Estimates, from a fitted model

# ML-estimated compression modulus [GPa]; ML-estimated melting point T_m [K]; ML-estimated Debye θ [K]; ML-estimated atomic volume [Å³ per atom]
Ba3S0.2Te0.8NbO8.5 | 81, 1782, 344, 15.2
Fe1 H3 | 107, 793, 734, 5.7
H1 Ho1 I2 | 28.5, 1105, 170, 27
Ir1 Mo3 Pd2 (P4132) | 280, 1882, 381, 14.8
Si0.94Al0.06O1.984H0.019 | 69, 1505, 625, 13.1
Ti0.1904Nb0.7616B2 | 272, 3186, 899, 8.9
Cu1 La1 Sn2 (P4/nmm) | 72, 1355, 254, 24
Ca1 Se3 Si1 | 37.4, 1151, 235, 26
Ca2 Fe1 H6 | 62, 1354, 585, 9.7
As1 O4 Zr1 | 158, 1706, 520, 12.1
Co2 Fe1 H1 O4 | 146, 1398, 468, 9.6
C7 Zr8 (P4332) | 213, 3419, 656, 13.6
Ti3Si0.6Ge0.4C2 | 173, 2456, 740, 12.1
C8 Na1 | 99, 1735, 604, 10.6
B1 Ce1 Ni2 Rh2 | 170, 1531, 341, 13.6
Cr3 Fe2 N1 | 214, 1581, 541, 10.8